Machine-learning estimates, not calculations

According to estimated HSE06, a defect pair of a W atom occupying a Zr lattice site and a Cl atom occupying an O lattice site in monoclinic ZrO2 (#14) has an Eb for (Cl_{O}–W_{Zr})^{-} from Cl_{O}^{0} + W_{Zr}^{-} (> 0 is attractive) of 0.91 eV.
According to ML-HSE06, a defect pair of an Y atom occupying a Si lattice site and a Be atom occupying a Si lattice site in HfSiO4 (#141) has an Eb for neutral defects (> 0 is attractive) of 1.74 eV.
At the ML-HSE06 level, a defect pair of a Zr atom occupying an Al lattice site and an Ag atom occupying an Al lattice site in zinc-blende AlAs shows an Eb for (Ag_{Al}–Zr_{Al})^{+} from Ag_{Al}^{0} + Zr_{Al}^{+} (> 0 is attractive) of 0.2 eV.
According to estimated HSE06, interstitial Mn next to interstitial O in diamond cubic Si (Fd-3m) has an Eb for (Mn_{i}–O_{i})^{+} from Mn_{i}^{+} + O_{i}^{0} (> 0 is attractive) of 0.83 eV.